Machine-learning estimates, not calculations

The B_C-Cl_i complex in 4H-SiC was studied in ML-predicted HSE06, where its binding energy (positive if they attract) (B_C(0) + Cl_i(+1) → B_C–Cl_i(+1)) equals 1.51 eV. A nearest-neighbor pair of interstitial hydrogen and arsenic replacing a nitrogen atom in 2H-AlN was studied in ML-estimated HSE06, where its pair binding energy (As_N(0) + H_i(+1) → As_N–H_i(+1)) equals 0.55 eV. The 1NN complex of a single Ge atom replacing Al with a single Cl interstitial in α-Al2O3 was studied in ML-predicted HSE06, where its binding energy (Fermi level at the valence band's top) equals -0.72 eV. A single Cu atom replacing Hf with the Ni_i defect as its nearest neighbour in monoclinic HfO2 was studied in estimated HSE06, where its charge-conserving binding energy for Cu_Hf(-3) + Ni_i(+1) → Cu_Hf–Ni_i(-2) equals 2.15 eV. Within ML-predicted HSE06, a complex of carbon replacing a gallium atom and sodium on the gallium site in wurtzite GaN (space group P63mc) is found to have a complex binding energy, C_Ga(+1) + Na_Ga(0) → C_Ga–Na_Ga(+1) of 1.74 eV. Ta on Zr's site next to Zn on Zr's site in HfZrO4 (space group Pc) (an ordered alloy) was studied in estimated HSE06, where its binding energy (positive if they attract) (Fermi level at the conduction band's bottom) equals -0.74 eV. Silver on the silicon site paired with a Ni_i interstitial in silicon was studied in ML-estimated HSE06, where its binding energy of the neutral pair equals 0.8 eV. The nearest-neighbour pair of a single Y atom replacing Ga and Cu at an interstitial site in zinc-blende GaAs (space group F-43m) was studied in ML-estimated HSE06, where its binding energy associated with Y_Ga(0) + Cu_i(-1) → Y_Ga–Cu_i(-1) equals 0.23 eV.